formula	symmetry	method	magnetisation [T]
monoclinic ordered Ni$_{3}$BiSe$_{2}$I$_{0.5}$Br$_{0.5}$O$_{8}$	C2/c	ML-r²SCAN+rVV10	0.007
FePd4Zn4	I4/mmm	ML-r²SCAN	0.109